Within ML-r²SCAN+rVV10 with HSE06 band edges, the R-3m Ge4As2Te7 (0001)/F-43m CdS (111)A heterojunction is found to have a valence band offset (Ge4As2Te7 relative to CdS) of 0.88 eV.